Estimated by a model fitted to DFT

crystal, functional, remark, work of separation W_sep [J/m2]
P-6m2 MoP(10-10) on P42/mnm RuO2(101), ML-predicted r2SCAN+rVV10, -, 2.21
Cmcm SrSn(001) on Fm-3m Au(111), ML-predicted r2SCAN+rVV10, -, 1.71
P-6m2 MoP(10-10) on P63mc CdS(10-10), ML-predicted r2SCAN+rVV10, this method failed a lab check: work of separation, 0.87
tetragonal InGaP2 (100) [zincblende (110)] on top of orthorhombic Na2PtO2 (001), ML-predicted r2SCAN+rVV10, -, 0.46
Cu (111) coating on fluorite-type CdF2 (111), ML-predicted r2SCAN+rVV10, this method failed a lab check: a work of adhesion's change between two substrates, 0.76
I41/amd YVO4(100) on P42/mnm ZnF2(100), ML-predicted r2SCAN+rVV10, -, 0.73
tetragonal Pt3Ge (211) on top of cubic YIr2 (111), ML-predicted r2SCAN+rVV10, -, 4.45
cubic TmTl (110) on top of tetragonal Ag2BaGeS4 (110), ML-predicted r2SCAN+rVV10, this method failed a lab check: work of separation, 1.78